Estimated by a model fitted to DFT

1. MgO (magnesia), copper interstitial paired with an oxygen vacancy: ML-predicted HSE06 (remark: shallow levels aren't counted) trap level E$_t$ − E$_v$ (2+/+) 2.62 eV
2. InGaZnO$_4$ (IGZO) (P2/m, no. 10), nitrogen-for-oxygen substitution paired with a beryllium-for-zinc substitution, ordered mixed crystal: ML-HSE06 (remark: shallow levels aren't counted) trap level E$_t$ − E$_v$ (4+/2+) 1.23 eV
3. monoclinic hafnia (P2$_1$/c, no. 14), potassium interstitial paired with a nitrogen-for-oxygen substitution: ML-predicted HSE06 (remark: shallow levels aren't counted) trap depth E$_c$ − E$_t$ (2+/0) 4.18 eV
4. GaN (gallium(III) nitride), gallium vacancy paired with an arsenic-for-gallium substitution: estimated HSE06 (remark: shallow levels aren't counted) trap level E$_t$ − E$_v$ (0/−) 1.62 eV
5. monoclinic zirconium dioxide (P2$_1$/c, no. 14), silicon-for-zirconium substitution paired with a sodium-for-zirconium substitution: ML-predicted HSE06 binding energy for Na$_\text{Zr}^{3-}$ + Si$_\text{Zr}^{0}$ ⇌ (Na$_\text{Zr}$-Si$_\text{Zr}$)$^{3-}$ (energy cost of separating the pair) 0.92 eV
6. InP (indium(III) phosphide), potassium interstitial paired with a sulfur-for-phosphorus substitution: ML-predicted HSE06 (remark: shallow levels aren't counted) trap level E$_t$ − E$_v$ (2+/0) 1.33 eV
7. SiC (F-43m), Mg migration by the interstitial mechanism, 3C, charge +2: surrogate r2SCAN migration barrier 2.42 eV
8. wurtzite ZnO (P63mc), Hf on Zn's site next to interstitial H: ML-predicted HSE06 binding energy for Fermi energy at mid-gap (energy cost of separating the pair) -0.91 eV
9. AlAs (aluminum arsenide), migration of the germanium interstitial, charge state +2: ML-predicted HSE06 migration barrier 1.54 eV
10. α-aluminum oxide, calcium-for-aluminum substitution paired with a beryllium-for-aluminum substitution: surrogate HSE06 binding energy for Fermi energy at the valence band edge (energy cost of separating the pair) 0.27 eV
11. Si (silicon), copper interstitial paired with gold on a lattice site: ML-predicted HSE06 binding energy for Au$_\text{Si}^{-}$ + Cu$_\text{i}^{0}$ ⇌ (Au$_\text{Si}$-Cu$_\text{i}$)$^{-}$ (energy cost of separating the pair) 1.16 eV
12. ceria (CeO2) (Fm-3m), interstitial F next to interstitial F: estimated HSE06 (remark: shallow levels aren't counted) trap level E$_t$ − E$_v$ (0/2−) 1.41 eV
13. beta-gallium(III) oxide (C2/m, no. 12), tellurium-for-oxygen substitution paired with a silicon-for-gallium substitution: estimated HSE06 binding energy for Si$_\text{Ga}^{+}$ + Te$_\text{O}^{4+}$ ⇌ (Si$_\text{Ga}$-Te$_\text{O}$)$^{5+}$ (energy cost of separating the pair) -1.34 eV
14. α-quartz silicon dioxide (P3$_2$21, no. 154), sodium-for-silicon substitution paired with a hafnium-for-silicon substitution: surrogate HSE06 (remark: shallow levels aren't counted) trap level E$_t$ − E$_v$ (2−/3−) 4.27 eV
15. h-boron nitride, lithium interstitial paired with the hydrogen interstitial: surrogate HSE06 (remark: shallow levels aren't counted) trap level E$_t$ − E$_v$ (2+/0) 1.53 eV
16. α-quartz germania, nickel-for-germanium substitution paired with a magnesium-for-germanium substitution: surrogate HSE06 binding energy for Mg$_\text{Ge}^{-}$ + Ni$_\text{Ge}^{0}$ ⇌ (Mg$_\text{Ge}$-Ni$_\text{Ge}$)$^{-}$ (energy cost of separating the pair) 1.38 eV
17. AlN (aluminum nitride), manganese interstitial paired with a scandium-for-aluminum substitution: ML-HSE06 binding energy for Sc$_\text{Al}^{0}$ + Mn$_\text{i}^{2+}$ ⇌ (Sc$_\text{Al}$-Mn$_\text{i}$)$^{2+}$ (energy cost of separating the pair) 0.29 eV
18. cubic BAs (F-43m), Cl on As's site next to interstitial Cu: ML-estimated HSE06 (remark: shallow levels aren't counted) trap level E$_t$ − E$_v$ (+/0) 1.37 eV
19. InGaAs$_2$ (P-4m2, no. 115), migration of the chromium interstitial, ordered zinc-blende, charge state +2: ML-r2SCAN migration barrier 0.62 eV
20. hafnon (hafnium orthosilicate), molybdenum-for-hafnium substitution paired with an aluminum-for-silicon substitution: ML-predicted HSE06 binding energy for Al$_\text{Si}^{-}$ + Mo$_\text{Hf}^{3-}$ ⇌ (Al$_\text{Si}$-Mo$_\text{Hf}$)$^{4-}$ (energy cost of separating the pair) -1.04 eV
21. HfZrO$_4$ (HZO) (Pc, no. 7), cadmium-for-hafnium substitution paired with a carbon-for-zirconium substitution, ordered mixed crystal: ML-estimated HSE06 binding energy for C$_\text{Zr}^{0}$ + Cd$_\text{Hf}^{2-}$ ⇌ (C$_\text{Zr}$-Cd$_\text{Hf}$)$^{2-}$ (energy cost of separating the pair) 0.69 eV
22. anatase TiO2 (I41/amd), Al on Ti's site next to Ca on Ti's site: surrogate HSE06 (remark: shallow levels aren't counted) trap level E$_t$ − E$_v$ (−/3−) 1.55 eV
23. La$_2$O$_3$ (lanthana) (P-3m1, no. 164), diffusion of oxygen-site chlorine via oxygen vacancies, hexagonal, charge state +3: ML-estimated r2SCAN migration barrier 0.85 eV
24. Ge (germanium), diffusion of germanium-site ruthenium via germanium vacancies, charge state +2: surrogate HSE06 migration barrier 1.74 eV